Estimated by a model fitted to DFT

compound & theory & remark & W_sep [J/m^2] \\
\hline
Im-3m Li(110) on Pnma NiGe(101) & surrogate r2SCAN+rVV10 & - & 2.15 \\
Cmcm BaPd(010) grown on Fm-3m ScSb(100) & surrogate r2SCAN+rVV10 & - & 0.89 \\
Pmn21 WTe2(001) on I4/mmm HfH2(101) & surrogate r2SCAN+rVV10 & - & 0.75 \\
Im-3m Nb(110) grown on Pnma SrCaSi(100) & surrogate r2SCAN+rVV10 & this method failed a lab check: work of separation & 1.3 \\